Estimates from a network trained on simulations for possibly hypothetical materials (not first-principles results).

formula, space group, theory, me* [m0]
Mo₂As₃O₁₀, "P2₁/m, monoclinic", ML-r2SCAN+U, 6.6
Sc₃CrS₆, "Pnnm, orthorhombic", ML-r2SCAN meta-GGA, 0.87
AgScS₂, "Pm, monoclinic", ML-r2SCAN meta-GGA, 0.78
Bi₃W₄O₁₆F, "P-1, triclinic", ML-r2SCAN meta-GGA, 2.60
LiGd₄AuO₈, "Cmmm, orthorhombic", ML-r2SCAN meta-GGA, 1.20
Ca₃P₆O₆N₈, "P-3, trigonal", ML-r2SCAN meta-GGA, 1.09
CsNiScF₆, "P3, trigonal", ML-r2SCAN+U, 39
Cs₃TlI₆, "P2₁/c, monoclinic", ML-r2SCAN+rVV10, 1.01
Rb₂GeTe₃O₁₂, "R-3m, rhombohedral", ML-r2SCAN meta-GGA, 0.32
InClBr₂, "P-1, triclinic", ML-r2SCAN+rVV10, 0.55
MgGaAlSe₄, "P-1, triclinic", ML-r2SCAN+rVV10, 0.29
In₂Ga₄O₉, "P-3c1, trigonal", ML-r2SCAN meta-GGA, 0.232